Estimated by a model fitted to DFT

Formula & Symmetry & System & Method & Remark & (+1/0) level relative to the valence band maximum [eV] \\
\hline
wurtzite gallium nitride & P6_3mc & As_N-Cr_i & ML-estimated HSE06 & shallow levels aren't counted & 2.73 \\